According to ML-r²SCAN+U, Bi14 Ga7 Ni8 O46 Si1 (R3) has a formation energy from the elements of -1.49 eV atom⁻¹.
At the ML-r²SCAN+rVV10 level, K8SnPbCl12 (P65) shows a formation energy from the elements of -2.03 eV atom⁻¹.
At the ML-DFT (r2SCAN) level, Ca1 Cu1 Hf1 Tl3 (R-3m) shows a formation energy from the elements of -0.11 eV atom⁻¹.
At the ML-DFT (r2SCAN) level, ZrSc12Ga3Co9Sn4Pt4 (P3m1) shows a formation energy from the elements of -0.71 eV atom⁻¹.